Calculated results with some random noise added

orthorhombic disilicon dinitride oxide, cobalt interstitial migration, net charge 0, unpaired electrons: 1 | approximate r2SCAN meta-GGA | migration energy (E_m) parallel to [0 0 1] 0.65 eV
rutile titanium(IV) oxide, calcium interstitial migration, doubly positive | approximate r2SCAN meta-GGA (remark: The test that the top is a first-order saddle didn't settle) | migration energy (E_m) parallel to [0 0 1] 0.83 eV
α-quartz germanium oxide, phosphorus interstitial migration, singly negative | approximate r2SCAN meta-GGA (remark: In r2SCAN a form with the displaced host atom further from the guest, or the host further rearranged, lies up to 0.3 eV below the lowest compact form) | migration barrier in all three dimensions 2.07 eV
4H-carborundum, arsenic interstitial migration, singly positive, unpaired electrons: 2 | approximate r2SCAN meta-GGA (remark: If the spin changes on the way, to 0 unpaired electrons, the barrier in HSE06 could be as low as 3.06 eV) | E_mig within the (0 0 1) plane 3.76 eV
α-quartz silicon(IV) oxide, carbon interstitial migration, net charge 0 | approximate r2SCAN meta-GGA (remark: The r2SCAN search in 72 sites also met a path whose top is at only about 2.5 eV; The lowest form's or the saddle's largest moves, in the smaller cell and then in HSE06, add up to over 0.8 Å, so HSE06's value is less sure) | migration barrier in all three dimensions 3.15 eV